Machine-learning estimates, not calculations

Q: What does ML-predicted HSE06 give for a nearest-neighbor V_Hf–Naᵢ pair in o-HfO₂ in Pca2₁?
A: The binding energy (positive if they attract) (between neutral defects) is 6.05 eV.

Q: What does ML-predicted HSE06 give for a nearest-neighbor As_Si–Cd_Si pair in 4H-CSi?
A: The binding energy (positive if they attract) (Fermi level at the conduction band's bottom) is 0.87 eV.

Task: estimate the estimated HSE06 result for a nearest-neighbor Beᵢ–Liᵢ pair in GaN.
Answer: binding energy (positive if they attract) (Be_i(+2) + Li_i(+1) → Be_i–Li_i(+3)) -0.76 eV

Q: What does surrogate HSE06 give for a nearest-neighbor B_Si–Liᵢ pair in Si?
A: The binding energy (positive if they attract) (B_Si(-1) + Li_i(+1) → B_Si–Li_i(0)) is 0.34 eV.